Wherever a method is named below, the value is a machine-learned estimate of what it would give, not a calculation or measurement. Some random noise has been added.

We report the ML-hybrid DFT (HSE06) Eb (neutral pair from neutral constituents, positive means attraction) for a hafnium–niobium defect pair (Hf_{Ge}–Nb_{Ge}) in germanium as 1.9 eV.
We consider a vacant site bordered by two P in substitutional positions in silicon-I with an extra Ni atom between lattice sites attached, for which the ML-hybrid DFT (HSE06) attachment energy (one extra neutral interstitial joining a neutral cluster, positive if bound) is 3.1 eV.
In the case of a pair made of hydrogen at an interstitial site and phosphorus substituting for boron in zincblende boron nitride, the binding energy (positive if they attract) (between neutral defects) from ML-hybrid DFT (HSE06) is 2.0 eV.
The ML-DFT (r2SCAN) result for the interfacial segregation energy of interstitial Co placed at the VN-on-Si(110) interface (remark: an idealized interface) is -1.0 eV.
The ML-hybrid DFT (HSE06) value of the incremental interstitial binding energy for an extra Sc atom between lattice sites attached to the vacancy-centred N2V cluster in diamond cubic Si (Fd-3m) (remark: all defects neutral) is 4.0 eV.
In the ML-DFT (r2SCAN) description of CuAu(101) in contact with NaF(001) across an interface containing N at 1/3 monolayer coverage (remark: not checked against measurements), the impurity-modified work of separation is 0.0 J m⁻².
Evaluating the pairwise binding energy for an adsorbed W atom and Fe on the W sublattice in adjacent positions in the single-layer WSe$_{2}$ lattice (remark: all defects neutral) with ML-hybrid DFT (HSE06) gives 2.27 eV.
The ML-hybrid DFT (HSE06) result for the association energy for neutral defects (> 0 is attractive) of the (Ptᵢ + Vac_Sn) complex in α-OSn is 0.54 eV.
The ML-DFT (r2SCAN) dopant segregation energy (positive if the dopant prefers the semiconductor interior to every interface site) for the Te-on-Si substitution where LaSn$_{3}$ meets Si(100) (remark: an idealized interface) is -2.2 eV.
Question: For an extra Ti atom between lattice sites in the interfacial region of Ru/Ge(100) (remark: an idealized interface), what is the segregation energy in ML-DFT (r2SCAN)? Answer: about -2.39 eV.
The entry for a nearest-neighbor V(O)–Oᵢ pair in bixbyite indium oxide (Ia3̄) records the ML-hybrid DFT (HSE06) binding energy (positive if they attract) (between neutral defects) as about 4.9 eV.
The ML-DFT (r2SCAN) segregation energy (negative when the best interface site is more stable than a site inside the semiconductor) for a single As atom replacing Si in the interfacial region of LaSn$_{3}$/Si(100) (remark: an idealized interface) is -1.0 eV.
Question: For the gold–titanium complex (Au_Zr–Ti_Zr) in monoclinic zirconium oxide (P2_1/c, monoclinic), what is the complex binding energy (positive if bound) for neutral pair from neutral constituents in ML-hybrid DFT (HSE06)? Answer: about 0.2 eV.
If ML-DFT (r2SCAN) is used for the TaNi$_{2}$/Ge(111) heterointerface hosting Ga occupying one Ge site (remark: an idealized interface), the resulting bulk-to-interface transfer energy (dopant energy at the best interface site minus that in the semiconductor) is -0.62 eV.
